Estimated by a model fitted to DFT

ML-estimated r2SCAN+rVV10 run on Cu(001) on BeO(10−10) (wurtzite structure) (remark: this method failed a lab check: a work of adhesion's change between two substrates) finished: W_sep = 0.74 J/m^2
ML-estimated r2SCAN+rVV10 run on WP₂(010) on an IrSi(101) substrate finished: W_sep = 2.14 J/m^2
ML-estimated r2SCAN+rVV10 run on Ru(0001) bonded to N-terminated Ti₃AlN(111) (remark: this method has passed no lab check, and failed one on pairs that react) finished: W_sep = 4.51 J/m^2
ML-estimated r2SCAN+rVV10 run on WC(11-20) on a NdBO₃(100) substrate (remark: this method failed a lab check: work of separation) finished: W_sep = 1.91 J/m^2
ML-estimated r2SCAN+rVV10 run on ZrRh₃(100) on an AgAlSe₂(101) substrate (remark: this method failed a lab check: work of separation) finished: W_sep = 2.33 J/m^2
ML-estimated r2SCAN+rVV10 run on ZrGe₂(001) on a HgPo(100) substrate finished: W_sep = 1.06 J/m^2
ML-estimated r2SCAN+rVV10 run on Pd(111) bonded to Sr-terminated SrVO₃(001) (remark: this method has passed no lab check, and failed one on pairs that react) finished: W_sep = 1.5 J/m^2
ML-estimated r2SCAN+rVV10 run on Pt(100) on a K₂Te(110) substrate (remark: this method failed a lab check: work of separation) finished: W_sep = 1.5 J/m^2